Formula & Space group & Method & Remark & Result \\
\hline
tetragonal PrLa$_{2}$O$_{4}$I & P4/mmm & ML-r²SCAN with spin–orbit coupling & - & magnitude of the conduction-band spin splitting 0.0 meV \\
Sr2Ga2Ge2O & P63/mmc & ML-DFT (r2SCAN) & - & longitudinal elastic wave velocity (v$_{l}$) 4.83 km/s \\
triclinic CaLa$_{3}$V$_{4}$S$_{8}$O$_{4}$ & P1 & ML-DFT (r2SCAN) & - & cohesion energy 5.68 eV per atom \\
BaCo4F12 & P-1 & ML-r²SCAN+U & - & energy separation to the next conduction band of the same spin 0.04 eV \\
orthorhombic PdHfSb$_{4}$ & Pmmm & ML-DFT (r2SCAN) & - & Poisson's ratio 0.312 \\
Na3Lu2ScS6 & C2/m & ML-r²SCAN shifted to the HSE06 gap & - & estimated onset–gap separation (E$_{onset}$ − E$_{gap}$) 0.828 eV \\
tetragonal SrCoNiP$_{2}$ & I$\bar{4}$m2 & ML-DFT (r2SCAN) & - & absorption cross section per unit volume of a small sphere in water from 400 to 700 nm 25.7 μm²/μm³ \\
hexagonal MnCo$_{3}$B$_{2}$ & P6/mmm & ML-DFT (r2SCAN) & - & Fermi-level spin polarization magnitude 21.6 % \\
triclinic KCaGd$_{4}$YO$_{5}$Cl$_{6}$ & P$\bar{1}$ & ML-r²SCAN with spin–orbit coupling & - & spin-splitting energy ΔE (VB) 0.00 meV \\
Sc4SiGeIr2 & P1 & ML-DFT (r2SCAN) & - & interband imaginary permittivity ε″ at 1.25 eV 27.3 \\
orthorhombic Y$_{5}$Ir$_{2}$Au$_{2}$ & Cmce & ML-DFT (r2SCAN) & - & interband imaginary permittivity ε″ at 1.5 eV 24.5 \\
rhombohedral MgZrTe$_{2}$ & R3m & ML-r²SCAN+rVV10 & - & width of the hyperbolic region 0.000 eV \\
tetragonal Mg$_{16}$Mn$_{3}$SnP$_{4}$ & P4/mmm & ML-DFT (r2SCAN) & - & 11 component of the elastic stiffness tensor in Voigt notation 112 GPa \\
tetragonal BaMgAsF & P4/nmm & ML-DFT (r2SCAN) & - & pressure coefficient of the band gap dE_g/dP -8 meV/GPa \\
orthorhombic BaFe$_{5}$P$_{3}$ & Pnma & ML-DFT (r2SCAN) & - & density of states at the Fermi level 0.459 per eV per atom \\
In(110) (I4/mmm) on a CuInTe$_{2}$(110) (I$\bar{4}$2d) substrate, lattice match 2 & - & ML-r²SCAN+rVV10 with HSE06 band edges & this method failed a lab check & hole barrier height 0.40 eV \\
tetragonal Fe$_{4}$Au$_{3}$ & I4/mmm & ML-DFT (r2SCAN) & - & D(E$_{F}$) with spin-orbit interaction 0.511 per eV per atom \\
triclinic Na$_{5}$In$_{4}$Ag$_{5}$Sb$_{2}$Te$_{8}$S$_{8}$ & P$\bar{1}$ & ML-DFT (r2SCAN) & - & magnetic moment 0.000 μB per atom \\
orthorhombic Rh$_{8}$InAs$_{2}$ & Immm & ML-DFT (r2SCAN) & - & D(E$_{F}$) with spin-orbit interaction 0.70 per eV per atom \\
orthorhombic MoO$_{2}$F$_{2}$ & Cmcm & ML-r²SCAN+rVV10 and r²SCAN & - & electron polaron effective mass 2.49 m₀ \\
HfNi2B6 & P6/mmm & ML-DFT (PBEsol) & - & Young's modulus E 366 GPa \\
tetragonal Ba$_{2}$Ge$_{2}$Sb$_{2}$H & I4/mmm & ML-r²SCAN+rVV10 & - & reflectance at 450 nm 45.5 % \\
Y3Be8Cu4Ge & P2/m & ML-DFT (r2SCAN) & - & density of states at the Fermi level 0.399 per eV per atom \\
tetragonal NaHf$_{8}$BeTe$_{4}$ & I$\bar{4}$ & ML-r²SCAN+rVV10 & - & formation energy E$_{f}$ calculated with spin–orbit coupling (SOC) -0.50 eV per atom \\